{"formula": "cubic Rb₂PbCl₆(110)/cubic CdSe(110) junction", "xc": "ML-r2SCAN+rVV10", "remark": "this method failed a lab check", "ideal work of separation [J m⁻²]": 0.41}
{"formula": "monoclinic Nb₂Se₃(10-1)/zircon-type ZrSiO₄(110) junction", "xc": "ML-r2SCAN+rVV10", "remark": "this method failed a lab check", "ideal work of separation [J m⁻²]": 0.34}
{"formula": "trigonal BaMg₂Bi₂(10-11)/cubic Ge(100) junction", "xc": "ML-r2SCAN+rVV10", "remark": "this method failed a lab check", "ideal work of separation [J m⁻²]": 0.91}
{"formula": "P63/mmc AlTi4N3(0001) on P63/mmc Cr2AlC(10-10), fit 3", "xc": "ML-r2SCAN+rVV10", "remark": "this method failed a lab check", "ideal work of separation [J m⁻²]": 3.64}
{"formula": "Fm-3m Ag(100) on P4/mmm SrNb4O6(001)", "xc": "ML-r2SCAN+rVV10", "remark": "this method failed a lab check", "ideal work of separation [J m⁻²]": 1.14}
{"formula": "cubic LiCl(100)/4H-CdBr₂(0001) [4H polytype] junction", "xc": "ML-r2SCAN+rVV10", "remark": "this method failed a lab check", "ideal work of separation [J m⁻²]": 0.18}
{"formula": "tetragonal CuGaSe₂(110)/α-W(110) junction", "xc": "ML-r2SCAN+rVV10", "remark": "this method failed a lab check", "ideal work of separation [J m⁻²]": 2.52}
{"formula": "cubic CsF(100)/tetragonal MgSiAs₂(110) junction", "xc": "ML-r2SCAN+rVV10", "remark": "this method failed a lab check", "ideal work of separation [J m⁻²]": 0.34}
{"formula": "R-3m RbLuS2(10-14) on P63/mmc MoTe2(0001)", "xc": "ML-r2SCAN+rVV10", "remark": "this method failed a lab check", "ideal work of separation [J m⁻²]": 0.32}
{"formula": "rhombohedral InSe(0001)/face-centered cubic Ag(110) junction, fit 2", "xc": "ML-r2SCAN+rVV10", "remark": "this method failed a lab check", "ideal work of separation [J m⁻²]": 0.71}
{"formula": "P-3m1 Sc2C(01-11) on P42/mnm TiO2(110)", "xc": "ML-r2SCAN+rVV10", "remark": "this method failed a lab check", "ideal work of separation [J m⁻²]": 2.68}
{"formula": "monoclinic TaAs₂(10-1)/bcc Cs(100) junction", "xc": "ML-r2SCAN+rVV10", "remark": "this method failed a lab check", "ideal work of separation [J m⁻²]": 1.04}